ordered Ba0.5Sr0.5LaY2Ru (space group P-43m, cubic); ML-r²SCAN; intrinsic resistivity at 300 K 94 μΩ-cm
Fe2Ni4N (space group Cmmm, orthorhombic); ML-r²SCAN; intrinsic resistivity at 300 K 27.7 μΩ-cm
ZrTi5O6 (space group P4/mmm); ML-r²SCAN; intrinsic resistivity at 300 K 47 μΩ-cm
DyZrB4 (space group P6/mmm, hexagonal); ML-r²SCAN; intrinsic resistivity at 300 K 9.3 μΩ-cm